A fitted model's guesses for possibly hypothetical materials (not calculations):

Compound; Space group; System; Functional; κ_L (avg., isotopically pure, 300 K, r2SCAN-BTE) [W/m·K]
Ca3GeP2Mg2; P-4m2; temperature: 300; ML-r²SCAN+rVV10; 3.8